compound & space group & theory & remark & highest phonon wavenumber at q = 0 (without LO–TO splitting) [cm⁻¹] \\
\hline
AlRhZrO5 & Pc & ML-r2SCANh & without LO-TO splitting & 773 \\